Surrogate-model predictions for materials that may not exist

[ML-r²SCAN with HSE06's shift] amorphous B0.66La0.28Zr0.06O1.53 (remark: a learned potential made the glass; this method failed a lab check): estimated Tauc gap = 6.18 eV
[ML-DFT-r2SCAN] Y3Ru4In2 (No. 12): shear modulus = 38.6 GPa
[ML-DFT-r2SCAN] TaRu on β-Ga2O3(100): interface energy = -0.55 J/m²
[ML-DFT-r2SCAN] CsLuMo2O8 (No. 13): hole mass = 4.6 m_e
[ML-DFT-r2SCAN] amorphous Ta0.9La0.1O2.4 (remark: a learned potential made the glass): static dielectric constant = 19.4
[ML-r²SCAN+U] CuZnO2 (210) (No. 5), from the bulk band edges: ionization energy = 5.57 eV
[ML-DFT-r2SCAN] SrBi(CO3)2 (No. 15): bulk modulus = 59 GPa
[ML-DFT-r2SCAN] La3FeGaTe7 (P63) (remark: without LO-TO splitting): highest zone-center phonon frequency = 215 cm-1
[ML-DFT-HSE06] Th(SeO3)2 (No. 33): electronic permittivity = 3.42
[ML-r²SCAN+rVV10] body-centered cubic tungsten(110) on an InGaP2(100) [zincblende (110)] substrate (remark: this method failed a lab check): work of separation = 3.07 J/m²
[ML-DFT-r2SCAN] Ti7MnGa7Sb7O44 (P-1) (remark: without LO-TO splitting): highest zone-center phonon frequency = 809 cm-1
[ML-DFT-r2SCAN] Al11Co3Sn3 (C2/m): estimated band gap = 0.00 eV
[ML-r²SCAN+rVV10] RbYZnCl6 (No. 163), T/K = 300: isotopically pure lattice thermal conductivity = 0.68 W/(m K)
[ML-r²SCAN+rVV10] SrAgBiTe3 (No. 11) (remark: without LO-TO splitting): highest zone-center phonon frequency = 141 cm-1
[an ML model of the study of adsorption in HSE06+D4 (starting from r²SCAN's structures)] YCoRu2C (102) (No. 123): adsorption energy of H by HSE06+D4 = -1.24 eV
[an ML model of the study of adsorption in HSE06+D4 (starting from r²SCAN+rVV10's structures)] SrAl2S2Se2 (Cccm), (011) surface: adsorption energy of S by HSE06+D4 = 0.32 eV